Machine-learning estimates for known or invented materials (not simulated directly):

## Sn(OH)Br (space group P21/c), neutral O vacancy, O-rich
ML-DFT-r2SCAN results
defect formation energy: 3.7 eV